Be1 O6 Si1 Y2 (Fm-3m, #225) was studied in ML-r2SCAN shifted to the HSE06 gap, where its onset of direct absorption at 10 per μm equals 6.98 eV.

Li3 O4 P1 (I4/mmm, #139) was studied in ML-r2SCAN shifted to the HSE06 gap with spin–orbit coupling, where its onset of direct absorption at 10 per μm equals 8.71 eV.